Estimated by a model fitted to DFT

estimated r2SCAN+rVV10 run on Ce(111) on Y2Si2O7(110) (thortveitite structure) (remark: this method failed a lab check: a work of adhesion's change between two substrates) finished: work of separation = 1.33 J/m²
estimated r2SCAN+rVV10 run on P-3m1 Nd2O2Se(0001) on Pnma Ca2Ge(001) finished: work of separation = 0.85 J/m²
estimated r2SCAN+rVV10 run on Hf₃Ge₂(100) covered by LiPb(101̄1) finished: work of separation = 2.21 J/m²
estimated r2SCAN+rVV10 run on Re(0001) on SrMoO3(110) (cubic perovskite structure) (remark: this method has passed no lab check, and failed one on pairs that react) finished: work of separation = 2.49 J/m²
estimated r2SCAN+rVV10 run on Th₃N₄(0001) covered by rhombohedral MoS₂(0001) finished: work of separation = 0.56 J/m²
estimated r2SCAN+rVV10 run on ScPt₃(110) covered by TbAs(100) finished: work of separation = 2.75 J/m²
estimated r2SCAN+rVV10 run on P-62m Pd2Si(11-21) on I4/mmm Pa(110) finished: work of separation = 3.48 J/m²
estimated r2SCAN+rVV10 run on Cu₂ZnGeS₄(110) covered by Au(111) (remark: this method failed a lab check: work of separation) finished: work of separation = 0.82 J/m²